Estimates for ideal, clean interfaces

R-3m RbErO2(0001) on C2/m MgV2O6(001) by estimated r2SCAN+rVV10 -> work of separation 0.31 J/m²
aluminum(100)/titanium silicon carbide (10-12) by estimated r2SCAN+rVV10 -> work of separation 2.77 J/m²
niobium arsenide (001)/tungsten carbide (11-20) by estimated r2SCAN+rVV10 -> work of separation 4.85 J/m²
ruthenium dioxide (110)/TaRu(101) by estimated r2SCAN+rVV10 -> work of separation 4.32 J/m²
Fm-3m Ag(111) on P-31c Ti3O(10-11) by estimated r2SCAN+rVV10 -> work of separation 2.84 J/m²
R-3c AlF3(11-20) on Pnma ScAlO3(100) by estimated r2SCAN+rVV10 -> work of separation 1.39 J/m²
NdMg2(110)/iron monosilicide (110) by estimated r2SCAN+rVV10 (remark: this method failed a lab check: work of separation) -> work of separation 3.01 J/m²
Fe(110) on Nb2C(01−12) (anti-CdI2 structure) by estimated r2SCAN+rVV10 (remark: this method has passed no lab check, and failed one on pairs that react) -> work of separation 3.74 J/m²
palladium diantimonide (111)/RbTbS2(10-14) by estimated r2SCAN+rVV10 (remark: this method failed a lab check: work of separation) -> work of separation 0.92 J/m²
TiGa3(112)/TcP3(100) by estimated r2SCAN+rVV10 (remark: this method failed a lab check: work of separation) -> work of separation 2.26 J/m²
titanium monoxide (201)/cesium auride (110) by estimated r2SCAN+rVV10 (remark: this method failed a lab check: work of separation) -> work of separation 1 J/m²
niobium phosphide (001)/PtSn2(111) by estimated r2SCAN+rVV10 -> work of separation 2.73 J/m²
Pnma Ca2Ge(001) on C2/c Y2SiO5(11-1) by estimated r2SCAN+rVV10 -> work of separation 1.18 J/m²
I41/a CaWO4(112) on P63/mmc TlInS2(0001) by estimated r2SCAN+rVV10 -> work of separation 0.3 J/m²
nickel disilicide (111) (fluorite structure)–lithium(110) interface by estimated r2SCAN+rVV10 (remark: this method has passed no lab check, and failed one on pairs that react) -> work of separation 2.22 J/m²
TiAl-ended Ti3AlN(001) (antiperovskite structure)–barium(110) interface by estimated r2SCAN+rVV10 (remark: this method has passed no lab check, and failed one on pairs that react) -> work of separation 1.43 J/m²
indium nitride (10-10)/Ba2ZnN2(101) by estimated r2SCAN+rVV10 -> work of separation 0.95 J/m²
Zr5Te4(100)/SnSb2Te4(0001) by estimated r2SCAN+rVV10 (remark: this method failed a lab check: work of separation) -> work of separation 0.38 J/m²
Im-3m Ta(110) on Pm-3m AuZn(110) by estimated r2SCAN+rVV10 -> work of separation 3.68 J/m²
Pm-3m SrTl(110) on I4/mmm Pa(110) by estimated r2SCAN+rVV10 -> work of separation 1.81 J/m²
platinum monogermanide (001)/palladium monogermanide (011) by estimated r2SCAN+rVV10 -> work of separation 2.46 J/m²
Pd7Se2(001)/lanthanum stannate (100) by estimated r2SCAN+rVV10 (remark: this method failed a lab check: work of separation) -> work of separation 1.75 J/m²
fcc cobalt(100)/SrPd5(0001) by estimated r2SCAN+rVV10 -> work of separation 3.51 J/m²
bismuth dioxide (100)/molybdenum trioxide (100) by estimated r2SCAN+rVV10 -> work of separation 0.24 J/m²